A fitted model's guesses for real and hypothetical materials (not first-principles results)

Calculations on a (021) slab of Sr₂CaCo₈Si₄ in No. 12 with ML-DFT (r2SCAN) yield a CH₃ adsorption energy (r2SCAN) of 0.00 eV.